{"formula": "Mg2ScZn2In2Au", "sg": "Cmmm, #65", "xc": "ML-r2SCAN", "daylight transmittance of a 10 nm film [%]": 17.2}
{"formula": "Nb6GeAs", "sg": "Pm-3", "xc": "ML-r2SCAN", "daylight transmittance of a 10 nm film [%]": 16.1}